Machine-learning estimates for known or invented materials (not calculations):

| Formula | Symmetry | System | Functional | Ionization potential (IP) [eV] |
|---|---|---|---|---|
| (102)-oriented TiLi3S4 surface | Fmmm | from the bulk band edges | ML-hybrid DFT (HSE06) | 5.81 |
| (105)-oriented HfAlF7 surface | Pnma | from the bulk band edges | ML-hybrid DFT (HSE06) | 12.06 |
| (041)-oriented calcium selenate surface | Cmce | from the bulk band edges | ML-hybrid DFT (HSE06) | 9.01 |
| Li2PaUO6 | R-3 | (10-17) surface, from the bulk band edges | ML-hybrid DFT (HSE06) | 5.82 |
| (10-1)-oriented double perovskite TaInSr2O6 surface | - | from the bulk band edges | ML-DFT (r2SCAN) | 6.71 |
| (001)-oriented AgCaF6 surface | C2/m | from the bulk band edges | ML-hybrid DFT (HSE06) | 9.90 |
| (001)-oriented Zr3Zn2O8 surface | C2/m | from the bulk band edges | ML-r2SCAN+U | 7.24 |
| (20-1)-oriented C12H15N7O2 surface | P21/m | from the bulk band edges | ML-hybrid DFT (HSE06) | 6.12 |
| BaSn2S5 | Pccn | (001) surface, from the bulk band edges | ML-r2SCAN+rVV10 | 5.77 |
| (101)-oriented VBO4 surface | Pnma | from the bulk band edges | ML-hybrid DFT (HSE06) | 9.57 |
| (131)-oriented BeMg2Te3 surface | Cmc21 | from the bulk band edges | ML-r2SCAN+rVV10 | 5.84 |
| Ba3CeHf2O9 | P-3m1 | (01-11) surface, from the bulk band edges | ML-hybrid DFT (HSE06) | 5.47 |
| (100)-oriented Al4SrRaO8 surface | Imm2 | from the bulk band edges | ML-DFT (r2SCAN) | 6.43 |
| (110)-oriented Ni3Pa2O8 surface | Pbam | from the bulk band edges | ML-DFT (r2SCAN) | 5.75 |
| LiMoIrSe3 | R3 | (10-11) surface, from the bulk band edges | ML-hybrid DFT (HSE06) | 4.92 |
| (112)-oriented CaGe2O4 surface | Imma | from the bulk band edges | ML-DFT (r2SCAN) | 5.11 |
| Sr10MnRu3O17 | C2/m | (131) surface, from the bulk band edges | ML-hybrid DFT (HSE06) | 3.41 |
| LiMg2ZnInO5 | P1 | (-111) surface, from the bulk band edges | ML-hybrid DFT (HSE06) | 6.51 |
| (0001)-oriented thallium selenite surface | P-3m1 | from the bulk band edges | ML-hybrid DFT (HSE06) | 5.51 |
| Si3O4 | Pbam | (110) surface, from the bulk band edges | ML-DFT (r2SCAN) | 5.63 |
| (100)-oriented Ti3Hg2O8 surface | P4332 | from the bulk band edges | ML-hybrid DFT (HSE06) | 7.55 |
| (02-21)-oriented RhInS3 surface | R3m | from the bulk band edges | ML-DFT (r2SCAN) | 5.75 |
| Ni3Mo2O8(ZrO3) | C2/m | (001) surface, from the bulk band edges | ML-r2SCAN+U | 7.92 |
| InSb3Se6 | P21/m | (10-1) surface, from the bulk band edges | ML-r2SCAN+rVV10 | 5.06 |
| (100)-oriented AlCa3As3 surface | Cmce | from the bulk band edges | ML-hybrid DFT (HSE06) | 4.05 |
| (100)-oriented yttrium(III) selenide surface | P21/m | from the bulk band edges | ML-hybrid DFT (HSE06) | 6.07 |
| (100)-oriented Zr2WO12Ta2 surface | Pbcn | from the bulk band edges | ML-hybrid DFT (HSE06) | 9.08 |
| (01-1)-oriented V2TaHf2YO13 surface | P-1 | from the bulk band edges | ML-DFT (r2SCAN) | 7.93 |
| (133)-oriented Ti2SrO5 surface | Cmce | from the bulk band edges | ML-DFT (r2SCAN) | 6.45 |
| (60-1)-oriented Sc4Y2Ba6O15 surface | C2 | from the bulk band edges | ML-DFT (r2SCAN) | 4.13 |
| (001)-oriented Hf15SrO31 surface | P1 | from the bulk band edges | ML-hybrid DFT (HSE06) | 7.81 |
| CsZn4As3 | P4/mmm | (001) surface, from the bulk band edges | ML-r2SCAN+rVV10 | 1.72 |